A fitted model's guesses for known or invented materials (not first-principles results)

Q: What does ML-DFT-r2SCAN give for a (10-1)-oriented surface of SnCaMg<sub>11</sub>Si<sub>11</sub>As<sub>24</sub> in P1?
A: The surface energy is 0.72 J/m2.